Machine-learning estimates, not calculations

## zircon (ZrSiO4), Sc_Si–C_i complex
ML-HSE06 results
binding energy Eb ((Sc_Si–C_i)[1+] from Sc_Si[1−] + C_i[2+], isolated defects minus complex): 1.36 eV

## 4H-SiC [P63mc], F on C's site next to interstitial Co
estimated HSE06 results
binding energy Eb ((F_C–Co_i)[2+] from F_C[1+] + Co_i[1+], isolated defects minus complex): 0.66 eV

## rock-salt MgO, C_O–S_O complex
ML-HSE06 results
remark: shallow levels aren't counted
ε(2+/1+) − Ev: 2.42 eV

## cubic In2O3, Ga_In–Te_O complex
estimated HSE06 results
remark: shallow levels aren't counted
ε(4+/2+) − Ev: 0.89 eV

## m-HfO2, Y_Hf–Cr_i complex
estimated HSE06 results
binding energy Eb (neutral defects, isolated defects minus complex): 3.76 eV

## h-BN [P63/mmc], Cl_N–N_B complex
ML-predicted HSE06 results
binding energy Eb (neutral defects, isolated defects minus complex): 4.12 eV

## beta-Ga2O3 [C2/m], N_O–Cl_i complex
ML-predicted HSE06 results
remark: shallow levels aren't counted
ε(1−/2−) − Ev: 4.12 eV

## alpha-Ge, Sr_Ge–K_i complex
estimated HSE06 results
binding energy Eb (Fermi energy at the conduction band edge, isolated defects minus complex): 0.77 eV